CaEu3In7Ag2 (#107) / ML-r²SCAN (remark: without LO-TO splitting) / highest zone-center phonon: 172 cm⁻¹
Pb2AuO2 (#139) / ML-r²SCAN / estimated band gap: 0.00 eV
Al0.75Ga0.25As0.3125Sb0.6875/In0.625Al0.125Ga0.25As on GaAs0.5Sb0.5(110) / ML-HSE06 + SOC (remark: this method failed a lab check) / electron barrier from the first layer into the second: -0.75 eV
(11-20) BaY2ZnHPO2F2 surface (#160) / ML-r²SCAN / ionization energy: 3.81 eV
Hf3Ag5Zn6 (#71) / ML-r²SCAN / plasma frequency: 3.85 eV
Pr2Ga2In (P4/mbm) / ML-r²SCAN / shear modulus: 39.4 GPa
amorphous Au67Cu33 oxide / ML-r²SCAN with HSE06's shift (remark: a learned potential made the glass; this method failed a lab check) / estimated Tauc gap: 3.00 eV
amorphous tin tantalum silicon oxide (Ta/(Sn+Ta+Si) = 0.1, Si/(Sn+Ta+Si) = 0.04) / ML-r²SCAN+rVV10 (remark: a learned potential made the glass) / density: 6.55 g/cm³
Ba8Ca2SiAs12 (#43) / ML-r²SCAN+rVV10 / electron effective mass: 0.92 electron masses
Hf2LiB6 (#191) / ML-r²SCAN / bulk modulus: 208 GPa
BaZnGe (#194), neutral Ba vacancy (V_Ba), Ba-rich limit / ML-r²SCAN / formation energy: 3.15 eV
V2Pd4Pt3 (#12) / ML-r²SCAN / plasma frequency: 2.76 eV